Estimates from a network trained on simulations for possibly hypothetical materials

Within ML-r²SCAN with HSE06 band edges, a niobium-on-lutetium antisite (Nb$_\text{Lu}$) in monoclinic lutetium niobium oxide LuNbO$_4$ in P2/c, no. 13 (remark: further charges may be stable) is found to have a charge-state transition level (0/+1) referenced to the VBM of 3.98 eV.
Al on Mg's site in Cu2MgSnSe3S in Cm was studied in ML-HSE06 (remark: further charges may be stable), where its charge-state transition level (0/+1) referenced to the VBM equals 1.04 eV.
An oxygen-for-fluorine substitution (O$_\text{F}$) in triclinic BaSb$_2$F$_{12}$ in P$\bar{1}$, no. 2 was studied in ML-HSE06 (remark: further charges may be stable), where its charge-state transition level (0/+1) referenced to the VBM equals 1.59 eV.
Nd on Na's site in KNaLaNbO5 in P4/nmm was studied in ML-r²SCAN with HSE06 band edges (remark: further charges may be stable; 4f levels left out), where its charge-state transition level (0/+1) referenced to the VBM equals 4.58 eV.
A neodymium-for-zinc substitution (Nd$_\text{Zn}$) in defect chalcopyrite Al$_2$ZnTe$_4$ was studied in ML-r²SCAN+rVV10 with HSE06 band edges (remark: further charges may be stable; 4f levels left out), where its charge-state transition level (0/+1) referenced to the VBM equals 1.83 eV.
Within ML-r²SCAN with HSE06 band edges, Y on Ce's site in TlCeP2S7 in Pmmm (remark: further charges may be stable) is found to have a charge-state transition level (0/+1) referenced to the VBM of 1.56 eV.
Within ML-HSE06, a calcium-on-copper antisite (Ca$_\text{Cu}$) in hexagonal calcium copper arsenide CaCuAs in P6$_3$/mmc, no. 194 (remark: further charges may be stable) is found to have a charge-state transition level (0/+1) referenced to the VBM of 0.42 eV.
Within ML-HSE06, Fe on Ca's site in Sr2CaBN3 in P4/mmm (remark: further charges may be stable) is found to have a charge-state transition level (0/+1) referenced to the VBM of 0.59 eV.